1. SnTe2S6 in C2/m, No. 12: ML-r²SCAN and r²SCAN+rVV10 static dielectric constant κ 56
2. Ba2SrC6O6N6 in R-3, No. 148: ML-r2SCAN static dielectric constant κ 8
3. Al2ZnHfO6 in R3: ML-r2SCAN static dielectric constant κ 16
4. Mn2Cr4SnO10 in P-4, No. 81: ML-r²SCAN+U, with HSE06's ε∞ static dielectric constant κ 12
5. Na5Ti2NbO9 in Imma, No. 74: ML-r2SCAN static dielectric constant κ 38
6. Nb2O5 in C2/m, No. 12: ML-r²SCAN and r²SCAN+rVV10 static dielectric constant κ 23
7. SrLiSeF in P4/nmm, No. 129: ML-r2SCAN static dielectric constant κ 10
8. GaSiS in P21/c, No. 14: ML-r2SCAN static dielectric constant κ 10
9. Ca2GaVO6 in I4/m, No. 87: ML-r2SCAN static dielectric constant κ 60
10. BaMn3S4 in Ama2: ML-r²SCAN+U and HSE06 static dielectric constant κ 11
11. NaZn2O(BO3) in P21/c, No. 14: ML-r²SCANh static dielectric constant κ 6.5
12. ScO(NO3) in Pcca, No. 54: ML-r²SCAN and r²SCAN+rVV10 static dielectric constant κ 9
13. La3AgGeTe7 in P63: ML-r2SCAN static dielectric constant κ 19
14. TiSm2O4·2H2O in C2/c, No. 15: ML-r²SCAN+U+rVV10 and HSE06 static dielectric constant κ 15
15. NaBiCl4 in P2/c: ML-r2SCAN static dielectric constant κ 10
16. Ba6Rh2AsI3 in Cmmm, No. 65: ML-r²SCAN and r²SCAN+rVV10 static dielectric constant κ 17
17. RbGe2N3 in Cmc21, No. 36: ML-r2SCAN static dielectric constant κ 11
18. Ba3NiTa2O9 in P-3m1, No. 164: ML-r2SCAN static dielectric constant κ 28
19. Y3CuO40 in P4/mcc, No. 124: ML-PBEsol static dielectric constant κ 11
20. Mg5Sn3(CN2)2N6 in R-3m: ML-r2SCAN static dielectric constant κ 15
21. SrAcGaTiO6 in F-43m: ML-r²SCANh static dielectric constant κ 40
22. Ac3YBe2O8 in P4/nbm: ML-r2SCAN static dielectric constant κ 27
23. Sc2Si2O7 in P21/m: ML-r²SCANh static dielectric constant κ 10
24. Ge2OS in R3m: ML-r²SCAN and r²SCAN+rVV10 static dielectric constant κ 11
25. CuAuS4 in P21/m, No. 11: ML-r²SCANh static dielectric constant κ 11
26. Fr2SiSn2Sb2P2 in P63mc, No. 186: ML-HSEsol static dielectric constant κ 12
27. Sr2SnO4 in P21/c: ML-r2SCAN static dielectric constant κ 14
28. LiReO4 in Cmcm, No. 63: ML-r²SCANh static dielectric constant κ 5.7
29. MgCr4NiO14 in P-1: ML-r2SCAN static dielectric constant κ 7
30. Tl2CdGeTe4 in I-42m, No. 121: ML-HSE06 static dielectric constant κ 27
31. Bi15ScV16O64 in I-4m2, No. 119: ML-r2SCAN static dielectric constant κ 41
32. tetragonal spinel NiRh2O4: ML-r²SCAN+U and HSE06 static dielectric constant κ 10